Surrogate-model predictions

Within estimated r2SCAN+rVV10, P63/mmc La(0001) on Fm-3m Ag(110) is found to have an ideal work of separation (W_sep) of 2.2 J m⁻². In(101) on Nb2O5(110) (B-type pentoxide structure) was studied in estimated r2SCAN+rVV10 (remark: this method failed a lab check: a work of adhesion's change between two substrates), where its separation work equals 0.8 J m⁻². a P-6m2 WC(10-10)/Fd-3m ZnAl2O4(100) junction was studied in estimated r2SCAN+rVV10 (remark: this method failed a lab check: work of separation), where its ideal work of separation (W_sep) equals 1.7 J m⁻². Within estimated r2SCAN+rVV10, an Amm2 La4O4Se3(100)/Fm-3m ThO2(111) junction is found to have an ideal work of separation (W_sep) of 0.7 J m⁻². Within estimated r2SCAN+rVV10, a R-3m KTbS2(0001)/Pnnm InS(010) junction is found to have an ideal work of separation (W_sep) of 0.3 J m⁻². Within estimated r2SCAN+rVV10, a Fm-3m Ni(111)/Fd-3m C(111) junction (remark: this method failed a lab check: work of separation) is found to have an ideal work of separation (W_sep) of 5.2 J m⁻². Within estimated r2SCAN+rVV10, K(110) deposited on W2C(111) (remark: this method has passed no lab check, and failed one on pairs that react) is found to have a separation work of 1.1 J m⁻². a P-3m1 Sc2C(01-11)/Pmmn RuB2(110) junction was studied in estimated r2SCAN+rVV10, where its ideal work of separation (W_sep) equals 4.1 J m⁻². Within estimated r2SCAN+rVV10, a Fm-3m Co2MnGa(110)/Fm-3m Pd(110) junction is found to have an ideal work of separation (W_sep) of 4.5 J m⁻². P63/mmc Re(0001) on Pm-3m TmIn3(110) was studied in estimated r2SCAN+rVV10, where its ideal work of separation (W_sep) equals 2.8 J m⁻². Pnma Pt2Ge3(100) on P6/mmm SrPd5(0001) was studied in estimated r2SCAN+rVV10, where its ideal work of separation (W_sep) equals 3.4 J m⁻². Within estimated r2SCAN+rVV10, a Fm-3m Al(110)/P6_3/mmc Mg(10-10) junction is found to have an ideal work of separation (W_sep) of 1.4 J m⁻². Within estimated r2SCAN+rVV10, a Fm-3m TaN(100)/P6_3/mmc Dy(0001) junction is found to have an ideal work of separation (W_sep) of 2.8 J m⁻². Within estimated r2SCAN+rVV10, a Pm-3m TiIr3(110)/P4_2/mnm MgF2(110) junction (remark: this method failed a lab check: work of separation) is found to have an ideal work of separation (W_sep) of 0.8 J m⁻². Within estimated r2SCAN+rVV10, a P2_1/c TaON(100)/Pnma Sr2Ge(100) junction is found to have an ideal work of separation (W_sep) of 1.5 J m⁻². Within estimated r2SCAN+rVV10, a P2_1/m TaSe3(10-2)/P4_2/nmc ZrO2(100) junction (remark: this method failed a lab check: work of separation) is found to have an ideal work of separation (W_sep) of 0.6 J m⁻². a Pm-3n Nb3Pt(111)/R-3m GeSb2Te4(0001) junction was studied in estimated r2SCAN+rVV10 (remark: this method failed a lab check: work of separation), where its ideal work of separation (W_sep) equals 2.8 J m⁻². Within estimated r2SCAN+rVV10, a R-3c Al2O3(0001)/P-3m1 CaZn2As2(0001) junction is found to have an ideal work of separation (W_sep) of 1 J m⁻². a Cmmm BiTi8O7(010)/Fm-3m Co2MnGe(110) junction was studied in estimated r2SCAN+rVV10, where its ideal work of separation (W_sep) equals 2.5 J m⁻². a Pm-3m NiAl(110)/P6/mmm YGa2(10-11) junction was studied in estimated r2SCAN+rVV10, where its ideal work of separation (W_sep) equals 2.4 J m⁻². Within estimated r2SCAN+rVV10, Pnnm CuSe2(101) on I4/mmm Rb2CaH4(001) (remark: this method failed a lab check: work of separation) is found to have an ideal work of separation (W_sep) of 0.3 J m⁻². Fm-3m PbS(100) on Fm-3m Ba2MgWO6(100) was studied in estimated r2SCAN+rVV10, where its ideal work of separation (W_sep) equals 1.2 J m⁻². Fm-3m Ag(100) on Pnma Ni2Si(101) was studied in estimated r2SCAN+rVV10, where its ideal work of separation (W_sep) equals 2.5 J m⁻². an I-42m Cu2ZnGeS4(001)/P-3m1 La2O3(01-11) junction was studied in estimated r2SCAN+rVV10, where its ideal work of separation (W_sep) equals 0.9 J m⁻².